Values estimated by a neural network for known or invented materials (not simulated directly):

Zr$_3$Zn$_4$Ru$_2$O$_{18}$ (space group P-1, No. 2) by ML-r2SCAN+U and HSE06 => electronic permittivity 7.16
Sc$_3$Mn$_3$Cu$_6$O$_{16}$ (space group P31m, No. 157) by ML-HSE06 => electronic permittivity 6.22
C$_{10}$H$_{12}$N$_2$O$_2$ (space group P-1, No. 2) by ML-HSE06 => electronic permittivity 2.89
KLiAgPS$_4$ (space group P-1, No. 2) by ML-r2SCAN => electronic permittivity by r2SCAN 4.36
YCd2SbPb6I22 (space group Cmcm) by ML-r2SCAN => electronic permittivity 5.59
EuBr2 (space group Fm-3m) by ML-r2SCAN => electronic permittivity by r2SCAN 3.68
MgMo$_2$O$_7$ (space group Ccc2, No. 37) by ML-r2SCAN+U and HSE06 => electronic permittivity 3.36
FrFeBr$_4$ (space group Pnma, No. 62) by ML-HSE06 => electronic permittivity 3.13
LiLaS$_2$ (space group I4$_1$/amd, No. 141) by ML-r2SCAN => electronic permittivity by r2SCAN 5.47
Ga4Si2Ag2Se8S3 (space group Cmmm) by ML-r2SCAN => electronic permittivity by r2SCAN 6.17
Ca$_2$PtHfO$_6$ (space group C2/m, No. 12) by ML-HSE06 => electronic permittivity 4.69
Sb2S2Se (space group R-3m) by ML-r2SCAN and r2SCAN+rVV10 => electronic permittivity 18.5
K$_4$OF$_2$ (space group Cmmm, No. 65) by ML-r2SCAN => electronic permittivity by r2SCAN 2.29
Pb(SO$_3$)$_2$ (space group P2$_1$/c, No. 14) by ML-r2SCAN => electronic permittivity 3.44
Ta$_4$Ir$_5$Sb$_5$ (space group I-4, No. 82) by ML-HSE06 => electronic permittivity 14.9
IrAsSe (space group P2$_1$3, No. 198) by ML-r2SCAN => electronic permittivity by r2SCAN 15.1
Zr$_{15}$AsO$_{32}$ (space group P1, No. 1) by ML-HSE06 => electronic permittivity 4.59
Ca2ScGaS5 (space group Cmc21) by ML-r2SCAN => electronic permittivity 5.73
WBSe$_3$ (space group Pm, No. 6) by ML-HSE06 => electronic permittivity 9.2
K$_2$MgMo$_3$O$_8$ (space group R3m, No. 160) by ML-r2SCAN+U => electronic permittivity 4.76
RbLiTlI$_3$ (space group P2$_1$/m, No. 11) by ML-HSE06 => electronic permittivity 3.57
KNpIn$_{10}$Cu$_3$S$_{19}$ (space group P2$_1$/m, No. 11) by ML-HSE06 => electronic permittivity 6.68
Hf$_{11}$VO$_{24}$ (space group P1, No. 1) by ML-r2SCAN+U and HSE06 => electronic permittivity 4.40
RbHSeO$_4$ (space group P2$_1$/c, No. 14) by ML-r2SCAN => electronic permittivity 2.35